These calculated values have been blurred a little, so none is exact.

In the approximate r2SCAN description of the interface between crystalline Zr3Nb and a-HfO2, interfacial oxygen 7 nm⁻² (remark: a learned potential made the glass), the unrelaxed work of separation is 3.64 J/m².
We consider a RuAl(110) contact to 1L ZrS2 (remark: the sheet didn't stay whole), for which the approximate r2SCAN+rVV10 unrelaxed work of separation is about 2.43 J/m².
Entry for the interface between Sn3Cr and a-Al2O3 (remark: a learned potential made the glass): approximate r2SCAN unrelaxed work of separation = 0.23 J/m².
With exchange and correlation described by approximate r2SCAN, the unrelaxed work of separation for the interface between crystalline MoZrC2 and a-ZrO2, interfacial oxygen 2 nm⁻² (remark: a learned potential made the glass) is about 3.93 J/m².
For a Ta(100) contact to 1L BiOI (remark: the sheet didn't stay whole), the unrelaxed work of separation at the approximate r2SCAN+rVV10 level of theory is about 1.64 J/m².
The short answer is that the approximate r2SCAN+rVV10 unrelaxed work of separation for a Ru(0001) contact to 1L HfS2 is 1.39 J/m².
Next is the interface between largely disordered Ba3Ta and a-ZrO2, interfacial oxygen 4.5 nm⁻² (remark: a learned potential made the glass), where approximate r2SCAN puts the unrelaxed work of separation at about 3.38 J/m².
